Neural-network predictions for known or invented materials (not first-principles results).

When R-3m Sb(0001) on I4/mmm Ba2ZrS4(001) is calculated with ML-r2SCAN+rVV10 (remark: this method failed a lab check), the interface separation energy is 0.33 J/m^2.